Within ML-DFT (r2SCAN), Ag₅HoAc₃ [I4/mmm, No. 139] is found to have an imaginary part of the interband dielectric function at 1 eV of 33.
Within ML-DFT (r2SCAN), Zr$_8$Cu$_{35}$Ag$_{29}$Sn [No. 123] is found to have an imaginary part of the interband dielectric function at 1 eV of 47.
Within ML-DFT (r2SCAN), LaNbAl [No. 129] is found to have an imaginary part of the interband dielectric function at 1 eV of 33.
Sr$_4$Mg$_9$Cu$_8$Ni$_3$ [No. 1] was studied in ML-DFT (r2SCAN), where its imaginary part of the interband dielectric function at 1 eV equals 37.
filled skutterudite LaRu$_4$Sb$_{12}$ was studied in ML-DFT (r2SCAN), where its imaginary part of the interband dielectric function at 1 eV equals 7.
Hf5Zr10O3 [C2/m] was studied in ML-DFT (r2SCAN), where its imaginary part of the interband dielectric function at 1 eV equals 37.
Within ML-DFT (r2SCAN), Sc$_9$Cu$_2$Pt$_2$Au$_8$ [No. 83] is found to have an imaginary part of the interband dielectric function at 1 eV of 29.
MgTi$_4$AlN$_2$ [No. 187] was studied in ML-DFT (r2SCAN), where its imaginary part of the interband dielectric function at 1 eV equals 34.
Within ML-DFT (r2SCAN), Sr$_2$Rh$_8$Ge [No. 58] is found to have an imaginary part of the interband dielectric function at 1 eV of 53.
Sn$_4$As$_2$Se [No. 63] was studied in ML-r2SCAN+rVV10, where its imaginary part of the interband dielectric function at 1 eV equals 34.
Nb3Rh2Au [P4/mmm] was studied in ML-DFT (r2SCAN), where its imaginary part of the interband dielectric function at 1 eV equals 40.
Sr$_2$Mg$_3$Zn$_4$Pd$_{13}$Pt$_3$ [No. 156] was studied in ML-DFT (r2SCAN), where its imaginary part of the interband dielectric function at 1 eV equals 36.
Within ML-r2SCAN+rVV10, Sn$_4$PTe$_2$Se [No. 10] is found to have an imaginary part of the interband dielectric function at 1 eV of 12.
Within ML-DFT (r2SCAN), CaDyNbZn$_2$ [No. 129] is found to have an imaginary part of the interband dielectric function at 1 eV of 32.
Within ML-DFT (r2SCAN), MnInGe [No. 11] is found to have an imaginary part of the interband dielectric function at 1 eV of 41.
Within ML-DFT (r2SCAN), Y$_6$Pd$_5$Pt [No. 71] is found to have an imaginary part of the interband dielectric function at 1 eV of 7.